Task: estimate the ML-r2SCAN+rVV10 result for the Ho2O2Se (0001) [P-3m1]/CdSe (11-20) [P63mc] interface (remark: this method failed a lab check).
Answer: work of separation 0.45 J/m²

Task: estimate the ML-r2SCAN+rVV10 result for the ZnGa2O4 (100) [Fd-3m]/MgBr2 (0001) [P-3m1] interface (remark: this method failed a lab check).
Answer: work of separation 0.29 J/m²

Q: What does ML-r2SCAN+rVV10 give for the YRh2 (110) [Fd-3m]/GeS2 (0001) [P-3m1] interface (remark: this method failed a lab check)?
A: The work of separation is 2.82 J/m².

Q: What does ML-r2SCAN+rVV10 give for the FeP2 (001) [Pnnm]/Sc2Si2O7 (110) [C2/m] interface (remark: this method failed a lab check)?
A: The work of separation is 1.01 J/m².

Task: estimate the ML-r2SCAN+rVV10 result for the PtAs2 (110) [Pa-3]/CaPtO3 (010) [Cmcm] interface (remark: this method failed a lab check).
Answer: work of separation 1.67 J/m²

Task: estimate the ML-r2SCAN+rVV10 result for the Ba3TiS5 (001) [I4/mcm]/Rb2S3 (010) [Cmc21] interface (remark: this method failed a lab check).
Answer: work of separation 0.58 J/m²

Q: What does ML-r2SCAN+rVV10 give for P6/mmm YCo5(11-21) on P-3m1 Ge2As2Te5(0001) (remark: this method failed a lab check)?
A: The work of separation is 2.14 J/m².

Task: estimate the ML-r2SCAN+rVV10 result for the TiTe2 (0001) [P-3m1]/Pd (111) [Fm-3m] interface (remark: this method failed a lab check).
Answer: work of separation 1.74 J/m²

Task: estimate the ML-r2SCAN+rVV10 result for the Sr2ZnN2 (110) [I4/mmm]/PdTe (10-10) [P63/mmc] interface (remark: this method failed a lab check).
Answer: work of separation 1.03 J/m²

Q: What does ML-r2SCAN+rVV10 give for the Ti3SiC2 (0001) [P63/mmc]/SrCO3 (001) [Pnma] interface (remark: this method failed a lab check)?
A: The work of separation is 1.12 J/m².

Task: estimate the ML-r2SCAN+rVV10 result for the IrO2 (100) [P42/mnm]/B (10-11) [R-3m] interface (remark: this method failed a lab check).
Answer: work of separation 4.67 J/m²

Task: estimate the ML-r2SCAN+rVV10 result for the HfZrO4 (110) [P-1] [baddeleyite (110)]/AlNbO4 (20-1) [C2/m] interface (remark: this method failed a lab check).
Answer: work of separation 1.54 J/m²

Task: estimate the ML-r2SCAN+rVV10 result for the TaNi2 (112) [I4/mmm]/Ni3Sn4 (001) [C2/m] interface (remark: this method failed a lab check).
Answer: work of separation 3.59 J/m²

Task: estimate the ML-r2SCAN+rVV10 result for the ZnO (10-10) [P63mc]/Pd7Se4 (110) [P21212] interface (remark: this method failed a lab check).
Answer: work of separation 1.31 J/m²

Q: What does ML-r2SCAN+rVV10 give for the Cu3Sn (100) [Pmmn]/Zr5Si3 (10-10) [P63/mcm] interface (remark: this method failed a lab check)?
A: The work of separation is 3.22 J/m².

Q: What does ML-r2SCAN+rVV10 give for the NbPd3 (001) [I4/mmm]/BAs (110) [F-43m] interface (remark: this method failed a lab check)?
A: The work of separation is 2.97 J/m².